Neural-network predictions for real and hypothetical materials (not simulated directly).

Compound, Symmetry, Theory, ε″(633 nm)
Ti3Bi2Sb (titanium bismuth antimonide), "Pm-3m, No. 221", ML-r²SCAN+rVV10, 19.7
intermetallic Hf2Pt9In, "P4/mmm, No. 123", ML-r²SCAN, 36.2
Sr2Ag4SnBi3, P-4m2, ML-r²SCAN+rVV10, 12.6
La2Pt4ZnGe3 (lanthanum platinum zinc germanide), "P-4m2, No. 115", ML-r²SCAN, 13.0
Ni3Pd5B2 (nickel palladium boride), "P4/mbm, No. 127", ML-r²SCAN, 18.9
BiMg4Ag, P-62m, ML-r²SCAN, 28.6
intermetallic Sr2Au3Ga6, "P-62m, No. 189", ML-r²SCAN, 17.6
Ca2Pd2Ge (calcium palladium germanide), "Immm, No. 71", ML-r²SCAN, 13.0
Ba3Ga12Fe4B3Pt2, "R-3m, No. 166", ML-r²SCAN, 21.7
intermetallic In10Pd12PtAu, "Immm, No. 71", ML-r²SCAN, 10.3
HfAg2Zn3, P6/mmm, ML-r²SCAN, 15.5
Sc3Pd4Al2, C2/m, ML-r²SCAN, 11.8
intermetallic LaPt2GaAg, "P4/nmm, No. 129", ML-r²SCAN, 13.1
Rh6SZn, "C2/m, No. 12", ML-r²SCAN, 35.6
intermetallic Sc3Fe2Pt, "P4/mmm, No. 123", ML-r²SCAN, 14.4
Cu2PtIn, P63/mmc, ML-r²SCAN, 10.3
Sr15Sc3Al2O19 (strontium scandium aluminum oxide), "P3, No. 143", ML-r²SCAN, 1.8
Sr2MgSc2Rh10Se8, P4/mmm, ML-r²SCAN, 15.8
VCrIrPt, Pmmm, ML-r²SCAN, 37.9
ScGe3 (scandium germanide), "Pnma, No. 62", ML-r²SCAN, 31.8
Y10Zn3Ga6Cu3Au4, P1, ML-r²SCAN, 20.7
La9Y6V24Pd16Pt5, "R-3m, No. 166", ML-r²SCAN, 23.6
ScW6C3S6, "C2/m, No. 12", ML-r²SCAN, 8.7
intermetallic Mg4PtCu2, "R-3m, No. 166", ML-r²SCAN, 16.4